Machine-learning estimates, not calculations

## Sn(100)/Ca(100)
ML-estimated r2SCAN+rVV10 results
work of separation: 1.63 J/m²

## Lu(10-11)/Co₂Al₉(101)
ML-estimated r2SCAN+rVV10 results
work of separation: 3.5 J/m²

## MgAu(100)/Ga(100)
ML-estimated r2SCAN+rVV10 results
work of separation: 1.75 J/m²

## Ni₂B(110)/Li₂CN₂(100)
ML-estimated r2SCAN+rVV10 results
remark: this method failed a lab check: work of separation
work of separation: 1.14 J/m²

## Ti₂O₃(0001)/Ru(0001)
ML-estimated r2SCAN+rVV10 results
work of separation: 2.86 J/m²

## Sb(0001)–Sr-terminated SrVO₃(001) (cubic perovskite type) interface
ML-estimated r2SCAN+rVV10 results
remark: this method has passed no lab check, and failed one on pairs that react
work of separation: 0.62 J/m²

## SrTiN₂(001)/SnF₃(100)
ML-estimated r2SCAN+rVV10 results
work of separation: 0.75 J/m²

## P63/mmc Ti3AlC2(0001) on I-42d CuGaS2(101)
ML-estimated r2SCAN+rVV10 results
remark: this method failed a lab check: work of separation
work of separation: 3.22 J/m²

## ThRh₃(110)/SrSn(001)
ML-estimated r2SCAN+rVV10 results
work of separation: 2.59 J/m²

## HfTe₂(0001)/HgF₂(111)
ML-estimated r2SCAN+rVV10 results
remark: this method failed a lab check: work of separation
work of separation: 0.6 J/m²

## Ru(0001)/NbSi₂(10-11)
ML-estimated r2SCAN+rVV10 results
work of separation: 4.64 J/m²

## Pd₁₆S₇(110)/LaZn(110)
ML-estimated r2SCAN+rVV10 results
work of separation: 3.31 J/m²

## F-43m TiPtSn(100) on Pca21 PtGeSe(010)
ML-estimated r2SCAN+rVV10 results
work of separation: 2.1 J/m²

## Ti₃B₄(001)/InTe(100)
ML-estimated r2SCAN+rVV10 results
work of separation: 2.11 J/m²

## P-4m2 AlInAs2(100) [zincblende (110)] on Pna21 MgSiN2(010)
ML-estimated r2SCAN+rVV10 results
work of separation: 1.23 J/m²

## C2/m Ni3Sn4(100) on Pnma ZrGe(110)
ML-estimated r2SCAN+rVV10 results
work of separation: 2.37 J/m²